Estimates for ideal, clean interfaces

[surrogate r²SCAN+rVV10] GaP (110) on a K₃Sb (0001) substrate: interfacial work of separation = 0.65 J m⁻²
[surrogate r²SCAN+rVV10] Nb₃Se₄ (11-20) on a Re (10-10) substrate: interfacial work of separation = 2.06 J m⁻²
[surrogate r²SCAN+rVV10] P-6m2 GaSe(0001) on R-3 ScCl3(0001): interfacial work of separation = 0.23 J m⁻²
[surrogate r²SCAN+rVV10] Fd-3m YPt2(111) on P63/mmc Be(0001): interfacial work of separation = 3.62 J m⁻²